Surrogate-model predictions

Task: estimate the ML-estimated r²SCAN+rVV10 result for a hexagonal MoP(0001)/α-Co2Si(101) stack.
Answer: interfacial work of separation 5.4 J m-2

Task: estimate the ML-estimated r²SCAN+rVV10 result for Fm-3m AgBr(100) on F-43m BeTe(100).
Answer: interfacial work of separation 0.8 J m-2

Task: estimate the ML-estimated r²SCAN+rVV10 result for an orthorhombic FeSe2(101)/tetragonal Cu2ZnSiTe4(001) stack.
Answer: interfacial work of separation 0.8 J m-2

Q: What does ML-estimated r²SCAN+rVV10 give for a tetragonal AlInAs2(100) [zincblende (110)]/antifluorite K2Te(110) stack?
A: The interfacial work of separation is 0.6 J m-2.

Task: estimate the ML-estimated r²SCAN+rVV10 result for a hexagonal Sm(0001)/cubic MgAu(100) stack.
Answer: interfacial work of separation 2.8 J m-2

Q: What does ML-estimated r²SCAN+rVV10 give for Fm-3m Co(110) on R3m CsGeI3(11-20) (remark: this method failed a lab check: work of separation)?
A: The interfacial work of separation is 1.6 J m-2.

Task: estimate the ML-estimated r²SCAN+rVV10 result for P6/mmm NbAu2(10-10) on Im-3m Ta(111).
Answer: interfacial work of separation 5.2 J m-2

Q: What does ML-estimated r²SCAN+rVV10 give for an orthorhombic CoB(110)/L12 VRh3(100) stack?
A: The interfacial work of separation is 5.4 J m-2.

Q: What does ML-estimated r²SCAN+rVV10 give for Im-3m Na(111) on Pnma GdAlO3(110) (remark: this method failed a lab check: work of separation)?
A: The interfacial work of separation is 0.9 J m-2.

Q: What does ML-estimated r²SCAN+rVV10 give for a rhombohedral CaMgC2O6(10-11)/orthorhombic BiVO4(010) stack?
A: The interfacial work of separation is 0.6 J m-2.

Q: What does ML-estimated r²SCAN+rVV10 give for a body-centered cubic Na(110)/B1 ThSe(100) stack?
A: The interfacial work of separation is 0.4 J m-2.

Task: estimate the ML-estimated r²SCAN+rVV10 result for an orthorhombic V3B4(110)/cubic BaS(100) stack (remark: this method failed a lab check: work of separation).
Answer: interfacial work of separation 0.9 J m-2

Task: estimate the ML-estimated r²SCAN+rVV10 result for Fm-3m TiN(100) on Fm-3m NaBr(110) (remark: this method failed a lab check: work of separation).
Answer: interfacial work of separation 0.4 J m-2

Task: estimate the ML-estimated r²SCAN+rVV10 result for a CrB-type NiB(111)/orthorhombic CaCl2(110) stack (remark: this method failed a lab check: work of separation).
Answer: interfacial work of separation 0.3 J m-2

Q: What does ML-estimated r²SCAN+rVV10 give for a tetragonal KN3(112)/orthorhombic SiS2(010) stack?
A: The interfacial work of separation is 0.2 J m-2.

Q: What does ML-estimated r²SCAN+rVV10 give for P63/mmc PdTe(10-10) on Pa-3 CuS2(110)?
A: The interfacial work of separation is 0.7 J m-2.